Estimates, from a fitted model

# ML-estimated energy gap [electron-volts]; ML-estimated formation enthalpy [eV/atom]; ML-estimated bulk modulus [GPa]; ML-estimated thermal conductivity κ [W/m·K]; ML-estimated Debye temperature Θ_D [kelvins]
BaSrZnSe3, 2.7, -1.83, 41.9, 0.96, 220
Zn2BInSe5, 2.3, -0.61, 47.2, 1.74, 240
CdTeSb0.0083Ga0.0017, 1.5, -0.50, 40.8, 3.87, 160
Cu0.03Cd0.97Br2, 4.0, -1.04, 20.8, 1.38, 150
RbSnSb (P63mc, no. 186), 0.49, -0.39, 24.5, 1.24, 170
HoGaS3, 2.8, -1.64, 62, 1.70, 280
Ge0.1Mn0.9Cr2S4, 1.5, -0.92, 88, 3.59, 350
Ba2YAlO5, 5.4, -3.44, 103, 1.92, 390
Tl2OsBr6, 1.5, -0.66, 17.8, 0.55, 110
Cd3Cs2Cl8, 4.9, -1.69, 19.3, 0.68, 160
Na4PbS3, 2.3, -1.04, 27.8, 1.51, 250
Yb0.6Dy1.4Re2O7, 0.8, -2.69, 172, 3.04, 410
CeCs2I2S7, 2.1, -1.09, 14.3, 0.68, 150
Zn3Ta2Se9, 1.5, -0.74, 28.4, 1.57, 190
Rb3Cr2As3S12, 1.4, -0.70, 20.0, 1.01, 210
KNdGeS4, 3.2, -1.48, 26.6, 1.22, 220